Calculated results with some random noise added

We ran approximate HSE06 hybrid DFT on Al on Zn's site next to Al on Zn's site in zinc-blende ZnS in F-43m and found that its complex binding energy (Fermi energy at mid-gap, positive means attraction) is -0.6 eV. We ran approximate HSE06 hybrid DFT on a C–C defect pair (C_As–C_As) in CuAu-I ordered InGaAs2 in P-4m2, #115 (an ordered alloy) and found that its complex binding energy (C_As′ + C_As′ + 4 h⁺ -> (C_As–C_As)••, positive means attraction) is 1.6 eV.